Formula  Theory  Remark  Band offset CBM(second layer) − CBM(first layer) [eV]
GaAs/Si0.6875Ge0.21875Sn0.09375 heterostructure, strained to GaAs (001)  ML-HSE06 + SOC  this method failed a lab check  -0.24
In0.0625Al0.5625Ga0.375As/In0.0625Ga0.9375As0.4375P0.5625 heterostructure, strained to GaAs0.3125P0.6875 (001)  ML-HSE06 + SOC  this method failed a lab check  0.24
AlAs0.75P0.25/Al0.0625Ga0.9375As0.75P0.25 on GaAs(001)  ML-HSE06 + SOC  this method failed a lab check  0.19
InxGa1−xAs (x = 0.5625)/Al0.4375Ga0.5625P0.5625Sb0.4375 heterostructure, strained to InP (110)  ML-HSE06 + SOC  this method failed a lab check  0.78
In0.25Ga0.75As0.3125Sb0.6875/GaSb heterostructure, strained to In0.3125Ga0.6875Sb (001)  ML-HSE06 + SOC  this method failed a lab check  0.36
In0.3125Al0.6875As0.375Sb0.625/In0.9375Ga0.0625As0.3125P0.6875 heterostructure, strained to GaAs (001)  ML-HSE06 + SOC  this method failed a lab check  -0.39
Hg0.4375Zn0.5625Te/Hg0.0625Mg0.9375Te on CdTe(001)  ML-HSE06 + SOC  this method failed a lab check  1.14
GaAs1−xSbx (x = 0.1875)/MgS1−xSex (x = 0.125) heterostructure, strained to GaAs (001)  ML-HSE06 + SOC  this method failed a lab check  0.49
InAs/GaAs heterostructure, strained to InP (001)  ML-HSE06 + SOC  this method failed a lab check  0.38
CdSe/Hg0.0625Cd0.375Mg0.5625S heterostructure, strained to ZnTe (001)  ML-HSE06 + SOC  this method failed a lab check  0.66
InAs1−xSbx (x = 0.125)/AlSb heterostructure, strained to ZnTe (001)  ML-HSE06 + SOC  this method failed a lab check  1.36
Si1−xSnx (x = 0.0625)/Al heterostructure, strained to Si0.125Ge0.875 (001)  ML-HSE06 + SOC  this method failed a lab check  0.22
Al0.1875Ga0.8125P0.875Sb0.125/In0.375Ga0.625As0.9375Sb0.0625 on GaAs(110)  ML-HSE06 + SOC  this method failed a lab check  -0.48
AlAs1−xSbx (x = 0.6875)/AlxGa1−xSb (x = 0.4375) heterostructure, strained to In0.9375Ga0.0625As (001)  ML-HSE06 + SOC  this method failed a lab check  0.14
GaP1−xSbx (x = 0.625)/ZnSe1−xTex (x = 0.625) heterostructure, strained to ZnTe (001)  ML-HSE06 + SOC  this method failed a lab check  0.41
InxGa1−xAs (x = 0.9375)/Cd0.375Mg0.625S0.3125Se0.6875 heterostructure, strained to InP (001)  ML-HSE06 + SOC  this method failed a lab check  0.80
AlAs0.125P0.8125Sb0.0625/InxAl1−xAs (x = 0.875) heterostructure, strained to GaAs (001)  ML-HSE06 + SOC  this method failed a lab check  -0.20
GaAs0.9375P0.0625/Si0.9375Ge0.0625 on Si0.75Ge0.25(001)  ML-HSE06 + SOC  this method failed a lab check  -0.49
GaAs/In0.25Al0.3125Ga0.4375As0.75P0.25 on AlAs0.375P0.625(110)  ML-HSE06 + SOC  this method failed a lab check  -0.07
ZnTe/In0.5Al0.25Ga0.25As heterostructure, strained to GaSb (110)  ML-HSE06 + SOC  this method failed a lab check  -1.39
In0.75Ga0.25As0.4375P0.5625/InP heterostructure, strained to InAs (001)  ML-HSE06 + SOC  this method failed a lab check  0.20
Al0.375Ga0.625As/AlAs on In0.3125Ga0.6875As(001)  ML-HSE06 + SOC  this method failed a lab check  -0.07
In0.375Al0.625As0.25P0.75/HgxZn1−xS (x = 0.5) heterostructure, strained to GaP (001)  ML-HSE06 + SOC  this method failed a lab check  -0.64
ZnxCd1−xSe (x = 0.8125)/In0.25Al0.125Ga0.625As heterostructure, strained to AlSb (001)  ML-HSE06 + SOC  this method failed a lab check  -0.32
ZnTe/InxGa1−xP (x = 0.5) heterostructure, strained to Hg0.0625Mg0.9375S (110)  ML-HSE06 + SOC  this method failed a lab check  -0.52
Cd0.25Mg0.75S0.9375Se0.0625/Si0.90625Sn0.09375 on Ge(110)  ML-HSE06 + SOC  this method failed a lab check  -0.34
InxGa1−xP (x = 0.6875)/InP heterostructure, strained to InAs0.75P0.25 (001)  ML-HSE06 + SOC  this method failed a lab check  -0.01
GaAs1−xPx (x = 0.25)/AlAs1−xPx (x = 0.4375) heterostructure, strained to InP (001)  ML-HSE06 + SOC  this method failed a lab check  0.06
GaAs1−xSbx (x = 0.5)/AlP1−xSbx (x = 0.75) heterostructure, strained to InP (110)  ML-HSE06 + SOC  this method failed a lab check  0.20
AlxGa1−xN (x = 0.8125)/In0.3125Al0.5Ga0.1875N heterostructure, strained to GaN (0001)  ML-HSE06 + SOC  this method failed a lab check  -1.36
In0.125Al0.5Ga0.375As0.5625P0.4375/Ge on GaAs(001)  ML-HSE06 + SOC  this method failed a lab check  -0.15
ZnxCd1−xSe (x = 0.375)/In0.5625Al0.1875Ga0.25As heterostructure, strained to InP (001)  ML-HSE06 + SOC  this method failed a lab check  0.01